# Neural-network predictions for possibly hypothetical materials (not simulated directly)

Compound  Functional  Remark  VBO (film relative to the substrate) [eV]
PtAs<sub>2</sub>(100) [Pa-3] on SrTe(100) [Fm-3m]  ML-r2SCAN+rVV10 with HSE06 band edges  -  0.42
CoCr<sub>2</sub>O<sub>4</sub>(100) [Fd-3m] on NbFeSb(110) [F-43m], fit 2  ML-r2SCAN+rVV10 with HSE06 band edges  -  -1.35
C2/c BiVO4(010) on Fm-3m ScN(100)  ML-r2SCAN+rVV10 with HSE06 band edges  -  -2.26
SnO(001) [P4/nmm] on MgSiN<sub>2</sub>(100) [Pna2<sub>1</sub>]  ML-r2SCAN+rVV10 with HSE06 band edges  -  1.90
BeO(10-10) [P6<sub>3</sub>mc] on Bi<sub>2</sub>TeO<sub>6</sub>(110) [Cmce]  ML-r2SCAN+rVV10 with HSE06 band edges  -  -0.54
GaAs(110) [F-43m] on SmSI(0001) [R-3m]  ML-r2SCAN+rVV10 with HSE06 band edges  4f levels left out  1.48
SiC<sub>2</sub>N<sub>4</sub>(111) [Pn-3m] on In<sub>4</sub>Sn<sub>3</sub>O<sub>12</sub>(001) [P-1]  ML-r2SCAN+rVV10 with HSE06 band edges  -  1.12
Amm2 BaTiO3(100) on Immm RbO(013), fit 3  ML-r2SCAN+rVV10 with HSE06 band edges  -  -2.43
K<sub>2</sub>Se<sub>3</sub>(110) [Cmc2<sub>1</sub>] on CdCl<sub>2</sub>(0001) [R-3m]  ML-r2SCAN+rVV10 with HSE06 band edges  -  3.97
I4̄2m Cu₂ZnGeS₄ (001)/I4/mmm Ba₂ZrO₄ (001)  ML-r2SCAN+rVV10 with HSE06 band edges  -  1.35
Lu<sub>2</sub>Ti<sub>2</sub>O<sub>7</sub>(100) [Fd-3m] on ZnWO<sub>4</sub>(010) [P2/c]  ML-r2SCAN+rVV10 with HSE06 band edges  -  0.39
BaSnO<sub>3</sub>(100) [Pm-3m] on GaP(110) [F-43m], fit 2  ML-r2SCAN+rVV10 with HSE06 band edges  -  -1.88